Predictions of a model fitted to DFT for possibly hypothetical materials.

We ran ML-r²SCAN on the (0001) PtLi₈O₆ surface [R3̄] (from the bulk band edges) and found that its IP is 3.23 eV.